Properties predicted by machine learning (not first-principles results):

MgBeSe2 (magnesium beryllium selenide) [#33] by ML-optB86b-vdW => formation energy -1.04 eV per atom
B5Zr36N5 [P3m1] by ML-DFT-r2SCAN => formation energy -0.57 eV per atom